Surrogate-model predictions

## monoclinic hafnium oxide (space group P2₁/c), Lu-on-Hf substitution adjacent to a Hf vacancy
estimated HSE results
binding energy E_b (isolated defects minus complex) for (Lu_Hf-V_Hf)′′′′′ from Lu_Hf′ + V_Hf′′′′: -0.67 eV

## rutile GeO2 (space group P42/mnm), Al on Ge's site next to Zn on Ge's site
surrogate HSE results
remark: shallow levels aren't counted
(-1/-2) double acceptor level below the conduction band: 2.41 eV

## sapphire (alumina), Al vacancy adjacent to interstitial O
ML-estimated HSE results
remark: shallow levels aren't counted
(0/-1) acceptor level above the valence band: 1.45 eV

## diamond cubic Si (space group Fd-3m), Al on Si's site next to interstitial Be
ML-estimated HSE results
binding energy E_b (isolated defects minus complex) for (Al_Si-Beᵢ)• from Al_Si′ + Beᵢ••: 1.27 eV

## sphalerite zinc selenide, Ga-on-Zn substitution adjacent to a Nb-on-Zn substitution
ML-predicted HSE results
remark: shallow levels aren't counted
(+2/+1) double donor level above the valence band: 1.58 eV

## cuprous oxide (space group Pn3̄m), interstitial Ca diffusion, cuprite, +2 charge state
estimated HSE results
migration barrier: 0.3 eV

## alpha-quartz silica (space group P3₂21), Be-on-Si substitution adjacent to a Si vacancy
estimated HSE results
binding energy E_b (isolated defects minus complex) for (Be_Si-V_Si)× from Be_Si× + V_Si×: 2.36 eV

## wurtzite aluminum nitride, As-on-N substitution adjacent to a Mg-on-Al substitution
ML-predicted HSE results
binding energy E_b (isolated defects minus complex) for (As_N-Mg_Al)• from As_N• + Mg_Al×: 1.61 eV

## ZB indium phosphide, Mo-on-In substitution adjacent to a Sn-on-In substitution
surrogate HSE results
binding energy E_b (isolated defects minus complex) for (Mo_In-Sn_In)× from Mo_In′ + Sn_In•: 0.28 eV

## C-type yttrium oxide, W-on-Y substitution adjacent to a Zr-on-Y substitution
surrogate HSE results
remark: shallow levels aren't counted
(+3/+2) triple donor level above the valence band: 2.74 eV

## 3C-silicon carbide, interstitial C adjacent to interstitial Li
ML-predicted HSE results
binding energy E_b (isolated defects minus complex) for (Cᵢ-Liᵢ)• from Cᵢ× + Liᵢ•: 0.77 eV

## sinoite (disilicon dinitride oxide), B-on-Si substitution adjacent to a Li-on-Si substitution
ML-predicted HSE results
binding energy E_b (isolated defects minus complex) for Fermi energy at the valence band edge: 1.11 eV